Properties predicted by machine learning for real and hypothetical materials.

- TlAcAsPO$_6$ in No. 148: ML-r²SCAN shifted to the HSE06 gap estimated optical absorption onset relative to E$_g$ 0.284 eV
- Li$_2$FeAs$_2$O$_8$ in No. 2: ML-r²SCAN+U shifted to the HSE06 gap estimated optical absorption onset relative to E$_g$ 0.084 eV
- MgZrSeSO in Cmmm: ML-r²SCAN+rVV10 shifted to the HSE06 gap estimated optical absorption onset relative to E$_g$ 0.405 eV
- Rb2ZnCl4 in P21/c: ML-r²SCAN+rVV10 shifted to the HSE06 gap estimated optical absorption onset relative to E$_g$ 0.088 eV
- MnLaTlSe$_3$ in No. 63: ML-r²SCAN+rVV10 shifted to the HSE06 gap estimated optical absorption onset relative to E$_g$ 0.181 eV
- C19H16O in Cc: ML-r²SCAN+rVV10 shifted to the HSE06 gap estimated optical absorption onset relative to E$_g$ 0.040 eV
- NbFeAsO$_5$ in No. 60: ML-r²SCAN+U shifted to the HSE06 gap estimated optical absorption onset relative to E$_g$ 0.205 eV
- HfTa(AsO4)3 in R3c: ML-r²SCAN shifted to the HSE06 gap estimated optical absorption onset relative to E$_g$ 0.113 eV
- TiUY$_2$O$_8$ in No. 47: ML-r²SCAN shifted to the HSE06 gap estimated optical absorption onset relative to E$_g$ 0.379 eV
- W$_2$Gd$_2$O$_9$ in No. 60: ML-r²SCAN shifted to the HSE06 gap estimated optical absorption onset relative to E$_g$ 0.167 eV
- Ga$_2$Nb$_3$Cs$_3$Te$_3$O$_{21}$ in No. 44: ML-r²SCAN shifted to the HSE06 gap estimated optical absorption onset relative to E$_g$ 0.566 eV
- Zr$_2$Tl$_3$AgS$_6$ in No. 12: ML-r²SCAN+rVV10 shifted to the HSE06 gap estimated optical absorption onset relative to E$_g$ 0.522 eV